Values estimated by a neural network

ML-r2SCAN meta-GGA gives the (10-10) Hf2BrSe surface [#187] an E_surf of 0.84 J/m2.
ML-r2SCAN meta-GGA predicts that PdCu on top of diamond (001) has an interfacial energy σ of 4.18 J/m2.
ML-r2SCAN+rVV10 with HSE06 band edges gives Ba4As2O (001) on a KCl (110) substrate a band offset VBM(Ba4As2O) − VBM(KCl) of 4.13 eV.
ML-r2SCAN meta-GGA gives Zr6Mn4Ga2Ir2Pt2C3 [Pbcm] a heat of formation of -0.74 eV atom⁻¹.
ML-r2SCAN with HSE06 band edges gives Li on the Zn site (Li_Zn) in HgZn2BSe4 [#121] (remark: further charges may be stable) an acceptor ionization energy (0/-) of 0.12 eV.
ML-r2SCAN meta-GGA predicts that Ca3CdO4 [I4/mmm] (temperature: 300) has a r2SCAN-BTE orientationally averaged lattice thermal conductivity at 300 K in the isotopically pure limit of 13.4 W/(m K).
an ML model of the study of a defect (r2SCAN, against HSE06's band edges, with one trapped carrier's self-interaction removed) gives Bi on S's site in Zn2SeS [P-4m2] (remark: further charges may be stable) an energy of formation of the defect with the Fermi energy at the gap centre, in the growth limit that favours it of 1.74 eV.
ML-PBE0 gives a Pr-site vacancy (V_Pr) in PrAlO3 [#8] (remark: further charges may be stable; 4f levels left out) an acceptor ionization energy (0/-) of 0.99 eV.